Crystal & Theory & Remark & Electron barrier [eV] \\
\hline
a-Mg0.9Ti0.1O1.1/4H-SiC & ML-r2SCAN with hybrid band edges & a learned potential made the glass; this method failed a lab check & 0.14 \\
a-Nb0.7Zr0.3O2.35/4H-SiC & ML-r2SCAN with hybrid band edges & a learned potential made the glass; this method failed a lab check & -0.15 \\
a-La0.8Sc0.2O1.5/4H-SiC & ML-r2SCAN with hybrid band edges & a learned potential made the glass; this method failed a lab check & 0.21 \\
a-Si0.8Al0.2O1.9/InAs & ML-r2SCAN with hybrid band edges & a learned potential made the glass; this method failed a lab check & 5.07 \\
a-Zn0.9Ta0.1O1.15/GaP & ML-r2SCAN with hybrid band edges & a learned potential made the glass; this method failed a lab check & -0.62 \\
amorphous Si0.7Dy0.3O1.85 on 4H-SiC & ML-r2SCAN with hybrid band edges & a learned potential made the glass; this method failed a lab check; 4f levels left out & 2.10 \\
a-Al0.9Ga0.1O1.5/GaN & ML-r2SCAN with hybrid band edges & a learned potential made the glass; this method failed a lab check & 2.27 \\
a-Ta0.7Hf0.3O2.35/monolayer WS2 & ML-r2SCAN with hybrid band edges & a learned potential made the glass; this method failed a lab check & 0.93 \\
amorphous Hf0.7Nb0.3O1.56N0.39 on 4H-SiC & ML-r2SCAN with hybrid band edges & a learned potential made the glass; this method failed a lab check & -0.32 \\
a-AlHoO3/Si & ML-r2SCAN with hybrid band edges, after melting in r2SCAN & this method failed a lab check; 4f levels left out & 1.71 \\
amorphous Hf0.6In0.4O1.1N0.47 on 4H-SiC & ML-r2SCAN with hybrid band edges & a learned potential made the glass; this method failed a lab check & -1.02 \\
a-NbFeO4/GaN & ML-r2SCAN with hybrid band edges & a learned potential made the glass; this method failed a lab check & 0.93 \\